Estimates, from a fitted model

For each compound: ML-estimated band gap [eV]; ML-estimated volume per atom [Å³]
Rb6SI4 3.42 45.2
Ba4TiN4 1.53 21.7
Sn3La2K2O10 3.89 14.22
K2Ta2O3Cl6 3.78 23.2
Hf2Mg3Sc6S16 2.15 21.0
InCuSe0.15S1.85 1.41 21.4
AlNb4S6.4O1.6 0.56 17.24
LiB3P2S10 3.36 20.9
Ba1.692Ca0.188Ta15O32 0.30 12.54
Gd2SI2O11 4.72 14.65
Cs4TbSbCl12 3.62 32.0
RbAu0.95Tc0.05Cl4 2.03 29.2
TaSrLiO4 4.63 12.77
K6Ta1.05Nb2.95S25 1.95 24.8
CuSbPbS1.7Se1.3 1.04 23.8
Co0.5Be0.5Se 1.67 18.37